monoclinic IrLaPdSn2 (P21/m) / ML-r²SCAN / ωp 4.0 eV
interface of Cd0.6875Zn0.3125Se with Al0.5In0.5Sb (substrate: InP(001)) / ML-HSE06+SOC (remark: this method failed a lab check) / conduction band step from the first layer to the second layer 0.8 eV
trigonal Ge3SbTe2 (P3m1) / ML-r²SCAN / bulk resistivity at room temperature 57 micro-ohm cm
fcc Au, dilute-limit Pt incorporation / ML-r²SCAN / solution energy relative to the elemental solute 0.0 eV